Surrogate-model predictions

Formula; Symmetry; System; Functional; Result
monoclinic HfO2; P21/c; substitutional In on the Hf sublattice next to a C atom at an interstitial site; estimated HSE06; reaction energy gain for In_Hf(-1) + C_i(+4) → In_Hf–C_i(+3) 1.46 eV
diamond cubic Si; Fd-3m; W_Si-Cr_i complex; ML-HSE06; binding energy in the neutral charge state 0.92 eV
4H-SiC; -; one F atom in an interstitial position paired with an interstitial Co atom at nearest-neighbour distance; ML-HSE06; binding energy (positive if they attract) (Fermi level at the conduction band's bottom) 0.46 eV